Machine-learning estimates, not calculations

Compound  Method  Remark  Ideal work of separation [J m-2]
film of tetragonal Mo2B(101) on hcp Er(0001)  ML-r2SCAN+rVV10  -  3.78
film of hexagonal Ta4AlC3(0001) on orthorhombic PdSi(111)  ML-r2SCAN+rVV10  -  4.3
film of hexagonal Ti(10-10) on tetragonal CuAl2(110)  ML-r2SCAN+rVV10  -  3.87
film of orthorhombic Co2Si(001) on β-W(110)  ML-r2SCAN+rVV10  -  5.27
Sn-ended Ti2SnC(0001)–Ba(110) interface  ML-r2SCAN+rVV10  this method has passed no lab check, and failed one on pairs that react  2.06
Pnma Cr3C(001) on Pmmn Cu3Sn(001)  ML-r2SCAN+rVV10  -  3.61
film of SnSe(100) (Pnma) on pyrochlore Ca2Nb2O7(110)  ML-r2SCAN+rVV10  -  0.33
I4/mmm TiGa3(112) on P63mc AlN(11-20)  ML-r2SCAN+rVV10  this method failed a lab check: work of separation  2.14